Estimates, from a fitted model

Columns: ML-estimated refractive index; ML-estimated Debye temperature Θ_D [K]; ML-estimated energy of formation [eV/at.]; ML-estimated rigidity modulus [gigapascals]; ML-estimated mean atomic volume [Å³/atom]
CaH2S2O8 is 1.55 382 -1.85 18 11.82
MoNa2S4 is 2.24 221 -0.91 9 24.0
SeH4CoBr3 is 1.99 167 -0.42 7.1 18.15
CdZrO0.1S2.9 is 2.81 261 -1.40 27 21.8
MoMnLi3PO7 is 1.83 495 -2.41 47 10.42
Pb0.552Cd0.273Sr0.1312Ba0.0438F2 is 1.69 241 -2.68 24 15.80
Al3Rb5F14 is 1.37 287 -3.58 17 16.36
Zn3TbBr3Cl6 is 1.76 160 -1.66 8 28.3